Machine-learning estimates, not calculations

crystal, space group, system, functional, remark, result
bixbyite In2O3, No. 206, carbon substituting for oxygen neighboring calcium substituting for indium, ML-estimated HSE06, shallow levels aren't counted, transition level above valence band (+5/+3) 2.01 eV
2H-WSe2, P63/mmc, In on W's site next to Lu on W's site, ML-predicted HSE06, shallow levels aren't counted, transition level above valence band (+1/0) 0.01 eV